# Approximate values from a learned model

With ML-r2SCAN+rVV10, we obtain for a VS2 contact to single-layer GaSe a rigid work of separation of 0.3 J/m2.

With ML-r2SCAN, we obtain for tetragonal PtHf2Sc9 in P4/mmm an estimated band gap Eg of 0.0 eV.

With ML-r2SCAN, we obtain for tetragonal Sr4As2O in I4/mmm a r2SCAN high-frequency relative permittivity of 6.7.

With ML-r2SCAN+rVV10 with HSE06 band edges, we obtain for Ia-3 Lu2O3(100) on I-42d CuInS2(101) a ΔEv (Lu2O3 relative to CuInS2) of -2.1 eV.

Calculations on trigonal bismuth oxyselenide in P-3m1 with ML-r2SCAN yield a high-frequency dielectric constant of 11.

Calculations on orthorhombic ZrWCo(1 0 3) surface in Imma with ML-r2SCAN yield a vacuum work function of 4.0 eV.

Calculations on P63/mmc Ho(10-10) on R-3 CaSnF6(01-12), fit 3 with ML-r2SCAN+rVV10 with HSE06 band edges (remark: this method failed a lab check; 4f levels left out) yield a Schottky barrier to the conduction band of 0.5 eV.

Calculations on tetragonal Ag2BeSiTe4 in I-4 with ML-HSE06 yield an estimated band gap Eg of 1.8 eV.

Calculations on amorphous HfO2 with an Al3W overlayer, with 7 interfacial O atoms per nm² with ML-r2SCAN (remark: a learned potential made the glass; this method failed a lab check) yield an effective work function of the metal on the dielectric of 3.6 eV.

With ML-r2SCAN, we obtain for hexagonal GdZn3As3 in P6_3/mmc (at 300 K) a kL (no isotope scattering) of 2.7 W/(m·K).

With ML-r2SCAN, we obtain for Ni57Mg33P10 glass (remark: a learned potential made the glass) a formation energy of -0.2 eV atom⁻¹.

Calculations on cubic MgZnCo4S8 in F-43m with ML-r2SCAN yield a ΔHf of -0.7 eV atom⁻¹.